# Estimates from a network trained on simulations for real and hypothetical materials (not first-principles results)

We ran ML-DFT (r2SCAN) on La$_{7}$In$_{3}$N$_{2}$ (space group Cmmm, No. 65) and found that its A^U is 0.19.

We ran ML-DFT (r2SCAN) on Ca$_{2}$Pt$_{2}$ZnCo$_{3}$ (space group Cm, No. 8) and found that its A^U is 1.2.

We ran ML-DFT (r2SCAN) on NiCoMg$_{2}$ (space group Pmmm, No. 47) and found that its A^U is 2.0.

We ran ML-DFT (r2SCAN) on Ba12Sr8Cu3Ir5Au2 (space group P1) and found that its A^U is 0.4.

We ran ML-DFT (r2SCAN) on Sc4BiS2 (space group Cmcm) and found that its A^U is 0.6.

When Pd$_{3}$MoO$_{6}$ (space group R3, No. 146) is calculated with ML-r2SCAN+U, the A^U is 0.5.

When Ti$_{2}$Fe$_{3}$SiAs$_{2}$ (space group P-43m, No. 215) is calculated with ML-DFT (r2SCAN), the A^U is 0.06.

We ran ML-DFT (r2SCAN) on YBi$_{2}$Ga$_{4}$ (space group Immm, No. 71) and found that its A^U is 1.2.

We ran ML-DFT (r2SCAN) on CsScRu(CN)6 (space group F-43m) and found that its A^U is 5.

When MnCoTe4 (space group C2/m) is calculated with ML-r2SCAN+rVV10, the A^U is 2.8.

We ran ML-DFT (r2SCAN) on Fe$_{2}$Rh$_{6}$P (space group Fm-3m, No. 225) and found that its A^U is 0.3.

When Mg$_{12}$ZrCo$_{2}$Ni$_{3}$O$_{21}$ (space group Fm-3m, No. 225) is calculated with ML-r2SCAN+U, the A^U is 0.07.

When Mn$_{2}$AlN (space group C2/m, No. 12) is calculated with ML-DFT (r2SCAN), the A^U is 0.22.

We ran ML-DFT (r2SCAN) on Ca$_{2}$Ni$_{5}$Ga$_{9}$ (space group I4/mmm, No. 139) and found that its A^U is 0.21.

We ran ML-r2SCAN+rVV10 on C$_{11}$H$_{12}$O$_{4}$ (space group P-1, No. 2) and found that its A^U is 5.

We ran ML-DFT (r2SCAN) on Sb$_{2}$Ag$_{2}$In (space group Immm, No. 71) and found that its A^U is 2.1.

We ran ML-DFT (r2SCAN) on ScTa$_{2}$GaO$_{8}$ (space group R-3m, No. 166) and found that its A^U is 0.6.

We ran ML-DFT (r2SCAN) on YRh$_{5}$As$_{2}$ (space group Immm, No. 71) and found that its A^U is 0.4.

When Nb6CoPt (space group Pm-3) is calculated with ML-DFT (r2SCAN), the A^U is 0.6.

We ran ML-DFT (r2SCAN) on Mg$_{2}$SnSbPd$_{2}$Ru$_{2}$ (space group P3m1, No. 156) and found that its A^U is 0.6.

We ran ML-DFT (r2SCAN) on ScVAs$_{2}$Te$_{2}$ (space group Imm2, No. 44) and found that its A^U is 0.28.

We ran ML-DFT (r2SCAN) on BaMoHfO$_{6}$ (space group P2$_{1}$/c, No. 14) and found that its A^U is 1.4.

We ran ML-DFT (r2SCAN) on SrOsCuSi$_{2}$ (space group I-4m2, No. 119) and found that its A^U is 0.7.

When Y$_{2}$Nb$_{3}$Si$_{4}$ (space group P2$_{1}$/c, No. 14) is calculated with ML-DFT (r2SCAN), the A^U is 0.08.

We ran ML-DFT (r2SCAN) on Pd$_{2}$B (space group P2$_{1}$/c, No. 14) and found that its A^U is 1.5.

When Mg4IrIn3 (space group P-4m2) is calculated with ML-DFT (r2SCAN), the A^U is 2.3.

When Sr2Ir4ZnGa3 (space group P-4m2) is calculated with ML-DFT (r2SCAN), the A^U is 0.19.

When YPdZnGe$_{2}$ (space group I-4m2, No. 119) is calculated with ML-DFT (r2SCAN), the A^U is 0.13.

We ran ML-DFT (r2SCAN) on Dy$_{3}$Sc$_{9}$Te$_{2}$Se$_{18}$S$_{6}$ (space group R-3, No. 148) and found that its A^U is 0.7.

We ran ML-DFT (r2SCAN) on Sr$_{5}$Ca$_{4}$Al$_{6}$Ir$_{2}$Pt$_{4}$Pb$_{3}$ (space group Cm, No. 8) and found that its A^U is 0.7.

When Eu$_{2}$Ni$_{4}$Si$_{3}$P (space group P2$_{1}$/m, No. 11) is calculated with ML-DFT (r2SCAN), the A^U is 0.5.

When LaNi$_{8}$Al$_{4}$ (space group I4/mmm, No. 139) is calculated with ML-DFT (r2SCAN), the A^U is 0.8.